ML-r2SCAN predicts that BaSr3O4 (#221) has a hole Frohlich coupling of 5.

ML-r2SCAN predicts that SmAlBi2O6 (#4) has a hole Frohlich coupling of 4.

ML-r2SCAN gives AlZn2Ga3Si2Sb2P6 (#3) a hole Frohlich coupling of 0.17.

ML-r2SCAN gives BaIn2(MoO4)4 (P21/m) a hole Frohlich coupling of 9.

ML-r2SCAN predicts that Zn3MoN4 (Pmn21) has a hole Frohlich coupling of 1.1.

ML-r2SCAN gives H2O (#62) a hole Frohlich coupling of 7.

ML-r²SCAN+rVV10 and r²SCAN predicts that LiAlGeTe4 (I-4) has a hole Frohlich coupling of 0.5.

ML-r²SCAN+rVV10 and r²SCAN gives Au2(MoO3)2(MoO4) (#36) a hole Frohlich coupling of 2.1.

ML-r2SCAN predicts that NaLiAl2S4 (#115) has a hole Frohlich coupling of 2.7.

ML-r2SCAN predicts that Sn2ZrPtS6 (#8) has a hole Frohlich coupling of 1.2.

ML-r2SCAN predicts that Y2As4O13 (#20) has a hole Frohlich coupling of 9.

ML-r²SCAN+rVV10 and r²SCAN predicts that SrGeSe2 (Pmc21) has a hole Frohlich coupling of 1.3.